All results below come from a machine-learned surrogate that estimates what the named method would give; none is a calculation or measurement. Some random noise has been added.

Modelling the nearest-neighbour configuration of the Ag-on-Si substitution and the Al_i defect in silicon with ML-predicted HSE06, one finds that the pair binding energy (energy of the isolated neutral defects minus that of the neutral pair) is 2.28 eV.
The value we adopt for the ML-predicted HSE06 capture energy (drop in energy on adding one neutral interstitial to the neutral cluster) of an extra Fe atom between lattice sites added to the MgV cluster in germanium is about 1.83 eV.
For a system consisting of Zr at an interstitial site in the first coordination shell of an interstitial Ta atom in SiGe, ordered as zinc blende (the real alloy is random), the ML-predicted HSE06 defect binding energy (pair and separate parts all uncharged, positive means bound) is 1.0 eV.
We consider Ga on the Si sublattice adjacent to substitutional In on the Ge site in SiGe, ordered as zinc blende (the real alloy is random), for which the ML-predicted HSE06 defect binding energy (pair and separate parts all uncharged, positive means bound) is 0.7 eV.
ML-predicted HSE06 predicts the interstitial binding energy (relative to the existing neutral cluster and a distant neutral interstitial, positive if bound) for a monovacancy with four Be substituted in its first shell in germanium after capturing the Hf_i defect to be about 1.7 eV.
In the case of the centre in SiGe resulting from the capture of Al at an interstitial site by the Ge vacancy, the neutral complex binding energy from ML-predicted HSE06 is about 4.25 eV.
Evaluating the total neutral-cluster binding energy for the Zn2Se2V complex in Si with ML-predicted HSE06 gives 8.8 eV.
